Machine-learning estimates, not calculations

Calculations on P63/mmc Hf2S(10-12) on Fm-3m CaF2(111) with estimated r²SCAN+rVV10 (remark: this method failed a lab check: work of separation) yield a work of separation of 0.9 J/m².